Values estimated by a neural network for possibly hypothetical materials (not first-principles results).

ML-HSE run on BeGeP2 (100) surface [Pna2_1, orthorhombic], from the bulk band edges finished: valence band maximum below the vacuum level = 5.7 eV
ML-r²SCAN run on Ca2ZnN2 (101) surface [I4/mmm, tetragonal], from the bulk band edges finished: valence band maximum below the vacuum level = 2.0 eV
ML-r²SCAN run on Sr3Lu2O6 (101) surface [I4/mmm, tetragonal], from the bulk band edges finished: valence band maximum below the vacuum level = 4.3 eV
ML-r²SCAN run on AlZrTaO6 (10-10) surface [P321, trigonal], from the bulk band edges finished: valence band maximum below the vacuum level = 7.8 eV